Surrogate-model predictions for known or invented materials (not simulated directly).

According to ML-r2SCAN+rVV10, orthorhombic In3HgBi2AsSe7 (P2_12_12_1, orthorhombic) has a m_h* (DOS) of 2.3 m_e.
At the ML-r2SCAN meta-GGA level, monoclinic TlBSe3 (Cc, monoclinic) shows a m_h* (DOS) of 1.8 m_e.